Compound; Symmetry; Method; CBM effective mass [m_e]
Mn2CaO4; Pnma, no. 62; ML-r²SCAN+U; 1.97